{"formula": "Ga on an AlGaAs2(110) substrate", "xc": "ML-DFT (r2SCAN)", "energy per unit interface area [J/m2]": 0.7}
{"formula": "YSn3 on AlN(000-1)", "xc": "ML-DFT (r2SCAN)", "energy per unit interface area [J/m2]": 1.2}
{"formula": "ScNiSi on a BAs(110) substrate", "xc": "ML-DFT (r2SCAN)", "energy per unit interface area [J/m2]": 0.7}
{"formula": "ZrCr2 on an AlP(001) substrate", "xc": "ML-DFT (r2SCAN)", "energy per unit interface area [J/m2]": 0.1}
{"formula": "NbAu2 on a Si(111) substrate, with interfacial La", "xc": "ML-DFT (r2SCAN)", "energy per unit interface area [J/m2]": 0.3}
{"formula": "RhGa on a GaN(10-10) substrate", "xc": "ML-DFT (r2SCAN)", "energy per unit interface area [J/m2]": 1.7}
{"formula": "WIr3 on a diamond(001) substrate", "xc": "ML-DFT (r2SCAN)", "energy per unit interface area [J/m2]": 4.6}
{"formula": "Ta2Si on BP(110)", "xc": "ML-DFT (r2SCAN)", "energy per unit interface area [J/m2]": 1.9}
{"formula": "VZn3 on an O-terminated diamond(001) substrate", "xc": "ML-DFT (r2SCAN)", "energy per unit interface area [J/m2]": -2.7}
{"formula": "HfSi on a H-terminated diamond(001) substrate", "xc": "ML-DFT (r2SCAN)", "energy per unit interface area [J/m2]": 2.3}
{"formula": "LaTe on a CdTe(001) substrate", "xc": "ML-DFT (r2SCAN)", "energy per unit interface area [J/m2]": -0.3}
{"formula": "PtGe on a 4H-SiC(000-1) substrate", "xc": "ML-DFT (r2SCAN)", "energy per unit interface area [J/m2]": 1.2}
{"formula": "ZrW2 on Ga2AsP(001)", "xc": "ML-DFT (r2SCAN)", "energy per unit interface area [J/m2]": 0.1}
{"formula": "Ti3AlC2 on a GaAs(001) substrate", "xc": "ML-DFT (r2SCAN)", "energy per unit interface area [J/m2]": -0.8}
{"formula": "Hf3Rh5 on β-Ga2O3(001)", "xc": "ML-DFT (r2SCAN)", "energy per unit interface area [J/m2]": -0.2}
{"formula": "NiSb2 on an InP(110) substrate", "xc": "ML-DFT (r2SCAN)", "energy per unit interface area [J/m2]": 0.8}
{"formula": "TiN on a BAs(110) substrate", "xc": "ML-DFT (r2SCAN)", "energy per unit interface area [J/m2]": 2.1}
{"formula": "Er2Pt on a ZnS(110) substrate", "xc": "ML-DFT (r2SCAN)", "energy per unit interface area [J/m2]": -1.7}
{"formula": "HfC on an InAs(001) substrate", "xc": "ML-DFT (r2SCAN)", "energy per unit interface area [J/m2]": 0.8}
{"formula": "WB2 on an O-terminated diamond(001) substrate", "xc": "ML-DFT (r2SCAN)", "energy per unit interface area [J/m2]": -1.2}
{"formula": "Hf3Si2 on a 6H-SiC(000-1) substrate", "xc": "ML-DFT (r2SCAN)", "energy per unit interface area [J/m2]": 1.8}
{"formula": "Ru2B3 on an InGaAs2(110) substrate", "xc": "ML-DFT (r2SCAN)", "energy per unit interface area [J/m2]": 1.2}
{"formula": "Y2C on a Si(110) substrate", "xc": "ML-DFT (r2SCAN)", "energy per unit interface area [J/m2]": -0.3}
{"formula": "TiIr on a Ga2AsSb(110) substrate", "xc": "ML-DFT (r2SCAN)", "energy per unit interface area [J/m2]": 0.6}
{"formula": "CuS on a CdZnTe2(110) substrate", "xc": "ML-DFT (r2SCAN)", "energy per unit interface area [J/m2]": 0.4}
{"formula": "PdSb on a GaAs(001) substrate", "xc": "ML-DFT (r2SCAN)", "energy per unit interface area [J/m2]": 0.8}
{"formula": "YSb on an AlGaSb2(001) substrate", "xc": "ML-DFT (r2SCAN)", "energy per unit interface area [J/m2]": 0.6}
{"formula": "Zr2Ni on ZnTe(110)", "xc": "ML-DFT (r2SCAN)", "energy per unit interface area [J/m2]": 0.2}
{"formula": "Mg on a F-terminated diamond(110) substrate", "xc": "ML-DFT (r2SCAN)", "energy per unit interface area [J/m2]": -4.7}
{"formula": "V3B2 on an AlSb(110) substrate", "xc": "ML-DFT (r2SCAN)", "energy per unit interface area [J/m2]": 1.6}
{"formula": "VNi2Ga on a Ge(110) substrate", "xc": "ML-DFT (r2SCAN)", "energy per unit interface area [J/m2]": 0.6}
{"formula": "VAu2 on an AlGaAs2(001) substrate", "xc": "ML-DFT (r2SCAN)", "energy per unit interface area [J/m2]": 0.7}